Estimates from a network trained on simulations for known or invented materials (not calculations).

[ML-r2SCAN] orthorhombic TaNbGa6S8 [C222_1, no. 20]: polaron binding energy for holes = 21.6 meV
[ML-r2SCAN+U] orthorhombic EuNiB3O7 [Cmme, no. 67]: volumetric mass density = 5.46 g cm⁻³
[ML-r2SCAN] triclinic KTi2P6N13 [P-1, no. 2]: total infrared absorption intensity = 40682 km/mol
[ML-r2SCAN+rVV10] TiN(001) in contact with SnO2(100) (rutile structure) (remark: this method failed a lab check): angle of contact = 91 degrees
[ML-r2SCAN] KFeO3 [R-3]: bandgap calculated with spin–orbit coupling (SOC) = 1.08 eV
[ML-r2SCAN] cubic TeSi6 [Im-3m, no. 229]: imaginary part of the interband dielectric function at 1.5 eV = 3.27
[ML-r2SCAN] hexagonal Sr2Cu3Ga [P6_3/mmc, no. 194]: resistivity–mean free path product along the worst axis = 24.3 ×10⁻¹⁶ Ω m²
[ML-r2SCAN+rVV10] triclinic MnSe5F [P1, no. 1]: vm = 1.71 km s⁻¹